Estimates from a network trained on simulations for materials that may not exist (not simulated directly):

crystal, space group, case, theory, isotopically pure lattice thermal conductivity [W/(m K)]
Mg2Ge3B14C3, R3m, at 300 K, ML-r2SCAN meta-GGA, 7.8